Estimates, from a fitted model

# ML-estimated band gap [eV]; ML-estimated atomic volume Ω [Å³/atom]; ML-estimated heat of formation [eV/atom]; ML-estimated melting point [K]
PdWO$_4$: 1.69, 12.3, -1.66, 1396
LaSSe$_{0.8}$O$_{0.2}$: 1.70, 24, -2.25, 1569
CaBr4PdO12: 2.27, 15.5, -0.43, 600
VZn$_2$GdO$_6$: 3.01, 12.3, -2.57, 1430
H$_{0.96}$BrF$_{0.04}$: 6.20, 22, -0.40, 200
RbErHgSe$_3$: 2.39, 29, -1.37, 1254
Ti$_3$Pd$_3$As$_4$ (#220): 0.27, 16.0, -0.76, 1491
BaReH$_{6.75}$Cl$_{2.25}$: 4.82, 14.3, -0.76, 663
K2SnSe3: 2.23, 33, -1.02, 899
K$_{0.85}$Rb$_{0.15}$Se: 1.72, 35, -1.10, 854
In$_{0.9}$Ga$_{1.1}$HgSe$_4$ (#82): 1.74, 26, -0.59, 1133
EuGa$_2$Se$_{2.16}$S$_{1.84}$: 2.36, 25, -1.34, 1330
CdGe0.95Sn0.05As2: 0.58, 25, -0.12, 944
V$_3$H$_5$O$_{10}$ (#2): 2.78, 10.4, -1.77, 577
Na11Hf2SnAs7: 1.11, 25, -0.64, 1155
KAsS$_2$O$_9$: 5.21, 13.5, -1.63, 752
Ag2ZnGeSe4: 1.61, 24, -0.39, 1082
Sr$_4$Al$_6$O$_{12}$Se: 4.33, 17.1, -3.31, 2094
K2NbAgSe4: 2.15, 30, -0.98, 992
Ag$_{0.65}$Bi$_{0.405}$Al$_{0.045}$I$_2$: 1.68, 37, -0.38, 639
HgSe$_{0.1}$S$_{0.9}$: 1.17, 25, -0.25, 965
KEuSiO$_4$: 3.36, 14.2, -3.13, 1651
Ba$_2$Al$_5$ClO$_9$ (#34): 6.09, 15.0, -3.37, 2036
Tl0.7Rb0.3YS2: 2.36, 26, -1.82, 1586
Ba5In4Se4S7: 2.51, 29, -1.62, 1316
Tl$_3$As$_{0.4}$Sb$_{0.6}$S$_3$ (#160): 1.75, 27, -0.36, 620
RbTbEuTe$_3$: 1.69, 37, -1.68, 1481
TlBSO: 2.69, 18.8, -1.29, 862
Ba3In(AsO4)3: 3.94, 15.6, -2.34, 1594
Sr3Sb4O9: 3.09, 18.0, -2.23, 1243
LaPt2S3 (P41212): 1.14, 21, -1.21, 1610
SnH$_5$CO$_{2.33}$Br$_{0.67}$N$_2$: 3.54, 12.0, -0.71, 551